crystal  case  method  remark  result
LiPb(10$\bar{1}$1)/SnSb$_2$Te$_4$(0001) stack  -  ML-r2SCAN+rVV10 with HSE06 band edges  this method failed a lab check  electron barrier -0.30 eV
chalcopyrite-type ZnSnSb$_2$  $\mathrm{Al_{Zn}}$  ML-r2SCAN+rVV10 with HSE06 band edges  further charges may be stable  transition level above valence band (+1/0) 0.54 eV